Estimated by a model fitted to DFT

Calculations on the Mo<sub>2</sub>B(001)/YbIn(110) interface with surrogate r²SCAN+rVV10 yield a work of separation W<sub>sep</sub> of 3.07 J m⁻².
Calculations on Pmmn CuTe(001) on Pm-3m HfRu(100) with surrogate r²SCAN+rVV10 yield a work of separation W<sub>sep</sub> of 2.27 J m⁻².